Estimates for ideal, clean interfaces

compound, method, remark, work of separation [J/m²]
P-3m1 Ta2C(0001) on Pm-3m LaCd(111), ML-r2SCAN+rVV10, -, 2.8
P-6m2 MoP(0001) on Fd-3m Mg2GeO4(111), ML-r2SCAN+rVV10, this method failed a lab check: work of separation, 3.27